formula	symmetry	system	method	remark	result
Mg3TiO2(BO3)2(11-1) surface	C2/m	from the bulk band edges	ML-r2SCAN	-	ionization potential 6.92 eV
Sr2ZnBiP	P2_1/m	Li substituting for Sr (Li_Sr)	ML-r2SCAN+rVV10 with HSE06 band edges	further charges may be stable	transition level above valence band (0/-1) 0.00 eV